Q: What does ML-r²SCAN give for Al1 N3 Sc2 (P6_3/mmc)?
A: The isotope-pure κph at room temperature, averaged over directions (BTE, r2SCAN) is 22.4 W m-1 K-1.

Q: What does ML-r²SCAN give for Sr3As4O12Cl2 (R-3)?
A: The isotope-pure κph at room temperature, averaged over directions (BTE, r2SCAN) is 1.12 W m-1 K-1.